the CoSi2(110)/1L-MoSe2 contact was studied in ML-r2SCAN+rVV10 with HSE06 band edges (remark: this method failed a lab check), where its n-SBH equals 0.68 eV.
Within ML-r2SCAN on a learned potential's paths, vacancy-mediated Sn self-diffusion in Sn2GeS3 [Imm2] (path: the easiest) is found to have a migration barrier E_m of 0.77 eV.